Estimates for ideal, clean interfaces

ML-predicted r²SCAN+rVV10 predicts that orthorhombic Ni3B(010) covered by cubic YPd3(111) has a W_sep of 3.76 J/m2. ML-predicted r²SCAN+rVV10 gives trigonal Tm2O2S(0001) covered by orthorhombic PdGe(111) (remark: this method failed a lab check: work of separation) a W_sep of 1.27 J/m2. ML-predicted r²SCAN+rVV10 gives I4/m Hf5Te4(110) on I-42d AgAlTe2(110) (remark: this method failed a lab check: work of separation) a W_sep of 0.64 J/m2. ML-predicted r²SCAN+rVV10 gives I4/mmm MoSi2(110) on Im-3m Ta(100) a W_sep of 4.35 J/m2. ML-predicted r²SCAN+rVV10 gives tetragonal TiAlN2(001) [rock salt (100)] covered by hexagonal LaCu2(0001) a W_sep of 2.28 J/m2. ML-predicted r²SCAN+rVV10 gives P63/mmc Co(10-11) on Pbcn MgNb2O6(100) (remark: this method failed a lab check: work of separation) a W_sep of 0.67 J/m2. ML-predicted r²SCAN+rVV10 gives rhombohedral AlF3(10-11) covered by B2 TbZn(111) (remark: this method failed a lab check: work of separation) a W_sep of 1.68 J/m2. ML-predicted r²SCAN+rVV10 predicts that cubic BeS(110) covered by hexagonal MoC(10-11) (remark: this method failed a lab check: work of separation) has a W_sep of 1.31 J/m2. ML-predicted r²SCAN+rVV10 gives Ag(111) on zircon-structured HfSiO4(101) (remark: this method failed a lab check: a work of adhesion's change between two substrates) a W_sep of 0.94 J/m2. ML-predicted r²SCAN+rVV10 predicts that pyrite-type PdSb2(110) covered by Cu3Au-type VIr3(110) has a W_sep of 3.99 J/m2. ML-predicted r²SCAN+rVV10 gives rhombohedral KYS2(0001) covered by cubic V3Sn(100) (remark: this method failed a lab check: work of separation) a W_sep of 0.29 J/m2. ML-predicted r²SCAN+rVV10 gives monoclinic CuAl(001) covered by face-centered cubic Au(100) a W_sep of 3.14 J/m2. ML-predicted r²SCAN+rVV10 predicts that tetragonal NbP(103) covered by cubic Pd3Sn(100) has a W_sep of 3.33 J/m2. ML-predicted r²SCAN+rVV10 gives CuAu-I-type MnPt(001) covered by hexagonal Ti2AlC(0001) a W_sep of 4.12 J/m2. ML-predicted r²SCAN+rVV10 gives monoclinic Ba2Bi2O5(100) covered by hexagonal Ti(10-10) (remark: this method failed a lab check: work of separation) a W_sep of 3.48 J/m2. ML-predicted r²SCAN+rVV10 predicts that Ni(001) on ζ-Fe2N-structured W2C(111) (remark: this method has passed no lab check, and failed one on pairs that react) has a W_sep of 4.24 J/m2.